Estimates, from a fitted model

Table. ML-estimated bulk modulus [gigapascals].
Pmn21 Ga0.2Fe0.8O2Na is 89
AgS2Sc is 69
NNbS is 154
Al6Fe5 is 147
AlInO3 is 210
CaCu2O8Sr2Tl2 is 120
Eu3Lu2Mn3O15Pr2 is 152
Br2Ce is 20.9
NbC0.2892B0.6748 is 278
CsIr is 25.7
Mg2Se is 47.0
In4Nd2Se9 is 54
CdF6Si (#225) is 37.3
SiTe3Tl2 is 19.5
CeFeBi is 63
C2Ca3O4 is 76
Co24Ge136 (#227) is 93
Se5Sr2W is 34.1
C3Cr4O15Sr3 is 97
B2Pt is 274
Co0.8Ni0.2Te1.88 is 76
LiHfInTe2S2 is 33.4
CeNNi2 is 145
ZnAg6N2O9 is 56